In2Li7GeTe7As7O37 [C2/c, no. 15] / ML-DFT-r2SCAN / v_t 2.68 km/s
Ga2Pt4Ca3 [C2/m, no. 12] / ML-DFT-r2SCAN / unscreened Drude plasma energy 4.24 eV
Hf4RhCu [P4/mmm] / ML-DFT-r2SCAN / bulk modulus B 142 GPa
Li(110) on top of HfSi(111) (FeB structure) / ML-r2SCAN+rVV10 (remark: this method failed a lab check) / adhesion energy W_ad (capped at twice the metal's surface energy) 1.07 J/m2